These calculated values have been blurred a little, so none is exact.

Result for K2PtCl6(111) on trigonal La2O3(0001), approximate r2SCAN+rVV10 with HSE06 band edges level, valence band offset Ev(film) − Ev(substrate): about -1.4 eV.
We report the approximate r2SCAN+rVV10 with HSE06 band edges valence band offset Ev(film) − Ev(substrate) for rhombohedral MoS2(0001) on AlAs(110) as about -0.24 eV.
Going by approximate r2SCAN+rVV10 with HSE06 band edges, the valence band offset Ev(film) − Ev(substrate) for Cr2O3(0001) on BaSnF6(11-20) should be 5.18 eV.
For SnO2(101) on Ba3W2O9(11-20), the approximate r2SCAN+rVV10 with HSE06 band edges valence band offset Ev(film) − Ev(substrate) is about -0.55 eV.
The entry for ZnSe2(100) on FeF2(001) records the approximate r2SCAN+rVV10 with HSE06 band edges valence band offset Ev(film) − Ev(substrate) as about 1.2 eV.
At the approximate r2SCAN+rVV10 with HSE06 band edges level, the valence band offset Ev(film) − Ev(substrate) for P4/nmm TmOI(001) on R-3m Ba3Nb2O8(01-12) (remark: 4f levels left out) is about -0.2 eV.
The valence band offset Ev(film) − Ev(substrate) obtained with approximate r2SCAN+rVV10 with HSE06 band edges for AgI(100) on Ca2Si(100) is about -1.32 eV.
The table lists the approximate r2SCAN+rVV10 with HSE06 band edges valence band offset Ev(film) − Ev(substrate) for WO3(001) on AgYTe2(001) as -2.4 eV.
Checked the approximate r2SCAN+rVV10 with HSE06 band edges valence band offset Ev(film) − Ev(substrate) for MgSiN2(100) on SrTiO3(110) and got 1.51 eV.
Using approximate r2SCAN+rVV10 with HSE06 band edges, we find that the valence band offset Ev(film) − Ev(substrate) for SnS2(0001) on Ba3P14(10-1) is about -1.1 eV.
Approximate r2SCAN+rVV10 with HSE06 band edges puts the valence band offset Ev(film) − Ev(substrate) for P42/mnm TiO2(110) on P63mc CdS(11-20) at about -2.15 eV.
Estimated valence band offset Ev(film) − Ev(substrate) for MgSiN2(010) on Si3Ge(112) [diamond structure (110)] (approximate r2SCAN+rVV10 with HSE06 band edges): -2.9 eV.
What does approximate r2SCAN+rVV10 with HSE06 band edges give for the valence band offset Ev(film) − Ev(substrate) of t-HfO2(100) on KHgF3(110)? -0.18 eV.
Approximate r2SCAN+rVV10 with HSE06 band edges valence band offset Ev(film) − Ev(substrate) for Ba2ZrS4(110) on RbSmO2(10-14) (remark: 4f levels left out): 0.92 eV.
With the approximate r2SCAN+rVV10 with HSE06 band edges functional, the valence band offset Ev(film) − Ev(substrate) for Ba2MgWO6(111) on CdAs2(110) works out to -1.61 eV.
The approximate r2SCAN+rVV10 with HSE06 band edges result for the valence band offset Ev(film) − Ev(substrate) of RbTmO2(10-14) on ε-GaSe(0001) (remark: 4f levels left out) is about 0.27 eV.
